ML-r²SCAN with HSE06 band edges gives interstitial Sb (Sb_i) in Al5Sb3Se3 (Pmm2) (remark: further charges may be stable) an E(+/0) - E_VBM of 0.88 eV.
ML-HSE06 hybrid DFT predicts that C substituting for O (CO) in O8P2W (C2/m) (remark: further charges may be stable) has an E(+/0) - E_VBM of 2.56 eV.
ML-HSE06 hybrid DFT predicts that C substituting for P (CP) in HgIn4P4S (R3m) (remark: further charges may be stable) has an E(+/0) - E_VBM of 0.01 eV.
ML-r²SCAN with HSE06 band edges predicts that an O vacancy (VO) in CsK2O8P2Yb (P-3m1) (remark: further charges may be stable) has an E(+/0) - E_VBM of 2.31 eV.
ML-r²SCAN with HSE06 band edges predicts that an O vacancy (VO) in La2O4Sr (Pnma) (remark: further charges may be stable) has an E(+/0) - E_VBM of 4.29 eV.
ML-HSE06 hybrid DFT gives Fe on Al's site in AuCuAl2Te4 (I-42m) (remark: further charges may be stable) an E(+/0) - E_VBM of 0.01 eV.
ML-PBE0 gives an O vacancy (VO) in AsBeKO4 (I-4) (remark: further charges may be stable) an E(+/0) - E_VBM of 2.67 eV.
ML-HSE06 hybrid DFT gives a Ga-on-S antisite (GaS) in digallium trisulfide (Cc) (remark: further charges may be stable) an E(+/0) - E_VBM of 1.74 eV.
ML-r²SCAN with HSE06 band edges predicts that I substituting for O (IO) in Ba2O8S3 (P-1) (remark: further charges may be stable) has an E(+/0) - E_VBM of 2.33 eV.
ML-DD-RSH-CAM gives Se substituting for P (SeP) in AsIn2P (I-42d) (remark: further charges may be stable) an E(+/0) - E_VBM of 0.98 eV.
ML-HSE06 hybrid DFT predicts that a Bi vacancy (VBi) in BBi7N8 (Cm) (remark: further charges may be stable) has an E(+/0) - E_VBM of 0.75 eV.
ML-DD-RSH-CAM predicts that I substituting for Se (ISe) in AsIn3Se3 (Cm) (remark: further charges may be stable) has an E(+/0) - E_VBM of 1.15 eV.
ML-HSE06 hybrid DFT gives La substituting for Ba (LaBa) in As2BaZn2 (Pnma) (remark: further charges may be stable) an E(+/0) - E_VBM of 0.77 eV.
ML-HSE06 hybrid DFT predicts that Au on Mg's site in MgZnO2 (P3m1) (remark: further charges may be stable) has an E(+/0) - E_VBM of 0.90 eV.
ML-r²SCAN with HSE06 band edges predicts that interstitial Te (Te_i) in BiInTe (C2/m) (remark: further charges may be stable) has an E(+/0) - E_VBM of 0.27 eV.
ML-r²SCAN with HSE06 band edges predicts that interstitial P in Sr6Si3P4N4 (P1) (remark: further charges may be stable) has an E(+/0) - E_VBM of 0.72 eV.
ML-HSE06 hybrid DFT gives Cr substituting for Ta (CrTa) in K2NbO6Ta (Amm2) (remark: further charges may be stable) an E(+/0) - E_VBM of 0.83 eV.
ML-HSE06 hybrid DFT predicts that V on Ga's site in InGa2N3 (Cmc21) (remark: further charges may be stable) has an E(+/0) - E_VBM of 1.81 eV.
ML-r²SCAN+rVV10 with HSE06 band edges predicts that O on As's site in BaSr2As2 (P-3m1) (remark: further charges may be stable) has an E(+/0) - E_VBM of 1.56 eV.
ML-r²SCAN+rVV10 with HSE06 band edges predicts that I substituting for S (IS) in Ag3NbS2Se2 (Cmm2) (remark: further charges may be stable) has an E(+/0) - E_VBM of 1.14 eV.
ML-r²SCAN with HSE06 band edges predicts that S substituting for N (SN) in BaHfN2 (P4/nmm) (remark: further charges may be stable) has an E(+/0) - E_VBM of 2.27 eV.
ML-r²SCAN+rVV10 with HSE06 band edges gives Gd substituting for Ag (GdAg) in AgBaScSe3 (P2_1/m) (remark: further charges may be stable; 4f levels left out) an E(+/0) - E_VBM of 1.37 eV.
ML-r²SCAN with HSE06 band edges gives a Na-on-Ga antisite (NaGa) in Ga3Na8P6Rb (Pnma) (remark: further charges may be stable) an E(+/0) - E_VBM of 0.30 eV.
ML-r²SCAN with HSE06 band edges predicts that interstitial O in Al2Zn14Ge7O31 (Imma) (remark: further charges may be stable) has an E(+/0) - E_VBM of 0.91 eV.
ML-r²SCAN+rVV10 with HSE06 band edges predicts that N substituting for O (NO) in phosphorus(V) oxide (C2/m) (remark: further charges may be stable) has an E(+/0) - E_VBM of 0.51 eV.
ML-r²SCAN+rVV10 with HSE06 band edges predicts that Sb on Te's site in Rb2Te3 (Pnma) (remark: further charges may be stable) has an E(+/0) - E_VBM of 0.20 eV.
ML-HSE06 hybrid DFT gives a S-on-Mg antisite (SMg) in Mg2SSe (P3m1) (remark: further charges may be stable) an E(+/0) - E_VBM of 0.99 eV.
ML-HSE06 hybrid DFT predicts that Mo substituting for vanadium (Mo_V) in zircon-type yttrium vanadate (remark: further charges may be stable) has an E(+/0) - E_VBM of 3.74 eV.
ML-r²SCAN with HSE06 band edges predicts that a P vacancy (VP) in lutetium(III) phosphate (Cmcm) (remark: further charges may be stable) has an E(+/0) - E_VBM of 2.32 eV.
ML-r²SCAN with HSE06 band edges predicts that a Pb vacancy (VPb) in C2GeO10Pb2 (P2_1/c) (remark: further charges may be stable) has an E(+/0) - E_VBM of 1.24 eV.
ML-r²SCAN+rVV10 with HSE06 band edges predicts that vanadium substituting for Ga in gallium monophosphide (P6_3mc) (remark: further charges may be stable) has an E(+/0) - E_VBM of 0.02 eV.
ML-r²SCAN with HSE06 band edges gives F substituting for O (FO) in Ba3O12SrW2Zn2 (R3m) (remark: further charges may be stable) an E(+/0) - E_VBM of 3.81 eV.